These calculated values have been blurred a little, so none is exact

With approximate HSE06, we obtain for a complex of lanthanum at a zirconium site and lanthanum in place of one zirconium atom in monoclinic ZrO2 (remark: the host may rearrange around La_Zr–La_Zr(0)) a binding energy for La_Zr(0) + La_Zr(0) → La_Zr–La_Zr(0) of 0.61 eV.
Calculations on the O vacancy with a vacancy on the O sublattice as its nearest neighbour in cuprite Cu2O with approximate HSE06 yield a binding energy (positive if they attract) (between neutral defects) of -0.02 eV.